A machine-learned model estimated all of the following values to approximate the stated functional; they are not calculations or measurements. Some random noise has been added.

In ML-HSE06, the pairing energy (neutral defects, energy released on pairing) associated with an interstitial molybdenum atom next to carbon-site arsenic in 4H-SiC is 0.8 eV.
In ML-HSE06, the binding energy (positive if they attract) (between neutral defects) associated with interstitial Cl next to interstitial Sc in CaF2 (Fm-3m) is 7.5 eV.
According to ML-HSE06, the binding energy for neutral defects (positive if bound) for a Si-for-In substitution neighboring a Co interstitial defect in CuAu-I ordered In₀.₅Ga₀.₅As (#115, compositionally ordered alloy) equals 0.5 eV.
The entry for a complex of Sc-site Cr and a vacant Sc site in cubic Sc₂O₃ (Ia-3, #206) records the ML-HSE06 pairing energy (neutral defects, positive means attraction) as 2.2 eV.
Here the E_b (positive means attraction) for neutral pair from neutral constituents for the manganese-vacancy pair (Mn(Ga)–V(Ga)) in gallium antimonide is given by ML-HSE06 as about 0.82 eV.
We consider the Cl$_{\mathrm{i}}$–Pd$_{\mathrm{i}}$ complex in zinc-blende gallium phosphide (F$\bar{4}$3m), for which the ML-HSE06 E$_b$ (neutral defects, > 0 is attractive) is 1.26 eV.
If you need the E_bind (energy cost of separating the pair) for neutral defects for the Ga–Zn complex (Ga_Zn–Zn_i) in wurtzite zinc monoxide (P63mc), ML-HSE06 gives -0.23 eV.
In this work, the binding energy of the complex (neutral pair from neutral constituents, positive = bound) for the Al_i–Mn_i center in zinc-blende cadmium telluride at the ML-HSE06 level is 2.34 eV.
ML-HSE06 puts the binding energy (positive if they attract) (between neutral defects) for the (Coᵢ + Crᵢ) complex in monoclinic indium gallium zinc oxide (P2/m, #10, compositionally ordered alloy) at 1.0 eV.
Note on a S–Mg defect pair (S_{i}–Mg_{Si}) in β-Si3N4: pairing energy for neutral defects (> 0 is attractive) with ML-HSE06 is 2.8 eV.
ML-HSE06 | zinc-site tungsten complexed with zinc-site sodium in zinc telluride | binding energy (positive if they attract) (between neutral defects) | about 1.79 eV
ML-HSE06 complex binding energy for neutral defects (> 0 is attractive) for a substitutional La impurity at the Ga site paired with vanadium in an interstitial position in zinc-blende GaSb: about 1.4 eV.
Our ML-HSE06 estimate of the binding energy E_b (neutral defects, positive means attraction) for the (Mnᵢ–Znᵢ) defect complex in ZnTe (F4̄3m) is about 1.5 eV.
Note on a vacancy of N next to Ru on B's site in BN (F-43m): pair binding energy (neutral pair from neutral constituents, energy cost of separating the pair) with ML-HSE06 is about 4.29 eV.
Evaluating the binding energy (cost of moving the two defects far apart, all species neutral) for Mn on the W sublattice adjacent to one C atom adsorbed on the sheet in 1L-WS2 with ML-HSE06 gives 1.1 eV.
If you need the binding energy of the complex for neutral defects (positive if bound) for a hydrogen interstitial defect neighboring a titanium interstitial defect (H_i–Ti_i) in hexagonal lanthanum oxide, ML-HSE06 gives about 2.0 eV.
The predicted binding energy (positive if they attract) (between neutral defects) for the Si(O)-Feᵢ associate in ferroelectric orthorhombic hafnium oxide, using ML-HSE06, is about 3.0 eV.
The ML-HSE06 number for the E_bind for neutral pair from neutral constituents (energy released on pairing) of a pair made of a H-for-Sb substitution and an As-for-Sb substitution in GaSb-I is about 0.0 eV.
